rhombohedral V3Re3Al2 [R32]; ML-r²SCAN; Fermi-level density of states 0.481 per eV per atom
tetragonal La2Zn2Sn2PdRh3 [I4mm]; ML-r²SCAN; Fermi-level density of states 0.555 per eV per atom